## Ba₃SiO [#185]
ML-DFT-HSE06 results
estimated energy band gap: 0.72 eV

## CsSb [#154]
ML-HSE06+D3 results
estimated energy band gap: 1.14 eV

## Cs₂Rb₃Na₁₀Cl₁₅ [#107]
ML-DFT-HSE06 results
estimated energy band gap: 6.01 eV

## PSbOSe₂ [#160]
ML-DFT-HSE06 results
estimated energy band gap: 0.96 eV

## H7C6NO [P-43m]
ML-DFT-HSE06 results
estimated energy band gap: 5.37 eV

## OsBr6Cl2 [P21/c]
ML-DFT-HSE06 results
estimated energy band gap: 1.05 eV

## GdSi₂Hg₂O₇ [#24]
ML-DFT-HSE06 results
estimated energy band gap: 1.37 eV

## MgGa2TeSe3 [Pnma]
ML-DFT-HSE06 results
estimated energy band gap: 2.18 eV

## Ca₄As₂Se [#227]
ML-HSE06+D3 results
estimated energy band gap: 2.14 eV

## Cs₄PtAu₂ [#122]
ML-DFT-HSE06 results
estimated energy band gap: 1.55 eV

## PNi₂F [#74]
ML-DFT-HSE06 results
estimated energy band gap: 0.00 eV

## Ag₃Be₆O₆(InO₃) [#189]
ML-DFT-HSE06 results
estimated energy band gap: 2.56 eV

## K₃Cd₄PdF₁₄ [#14]
ML-DFT-HSE06 results
estimated energy band gap: 2.78 eV

## K6Co2Si3O12 [Pmm2]
ML-DFT-HSE06 results
estimated energy band gap: 3.10 eV

## Be₂Si₂Ge₄Sb₃P₃ [#3]
an ML model of an optimally tuned hybrid with spin-orbit coupling results
estimated energy band gap: 0.83 eV

## Cs4Rb4Ti3GaAu4 [P21/m]
ML-DFT-HSE06 results
estimated energy band gap: 0.00 eV

## RbV₃O₈ [#11]
ML-DFT-HSE06 results
estimated energy band gap: 3.34 eV

## GeV₄Po₄S₄ [#123]
ML-DFT-HSE06 results
estimated energy band gap: 0.00 eV

## Ba₂BiRuC₆ [#225]
ML-DFT-HSE06 results
estimated energy band gap: 0.00 eV

## Al₂In₄O₉ [#206]
ML-DFT-HSE06 results
estimated energy band gap: 3.52 eV

## LaBiPdS5 [P-1]
ML-DFT-HSE06 results
estimated energy band gap: 0.91 eV

## C₂H₈N₅O₃P [#14]
ML-DFT-HSE06 results
estimated energy band gap: 6.20 eV

## Rb₄PtO₄ [#14]
ML-DFT-HSE06 results
estimated energy band gap: 1.56 eV

## LiCdN [#186]
ML-DFT-HSE06 results
estimated energy band gap: 0.71 eV

## C₉H₇NS₂ [#15]
ML-DD-r2SCANH with spin-orbit coupling results
estimated energy band gap: 4.33 eV

## La₂Fe₂Rh₃C₃ [#129]
ML-DFT-HSE06 results
estimated energy band gap: 0.00 eV

## ordered Cs₀.₂Rb₀.₈H [#71]
ML-DFT-HSE06 results
estimated energy band gap: 3.54 eV

## TaIO5 [C2/c]
ML-DFT-HSE06 results
estimated energy band gap: 3.62 eV

## H₄PbC₁₀S₂O₂ [#62]
ML-DFT-HSE06 results
estimated energy band gap: 2.43 eV

## C₂₄H₂₀Co₃N₁₀O₁₀ [#2]
ML-DFT-HSE06 results
estimated energy band gap: 3.35 eV

## Ca₂Ru₂GeSi [#99]
ML-DFT-HSE06 results
estimated energy band gap: 0.00 eV

## Sm₂Sn₂S₅O₂ [#122]
ML-DFT-HSE06 results
remark: 4f levels left out
estimated energy band gap: 2.61 eV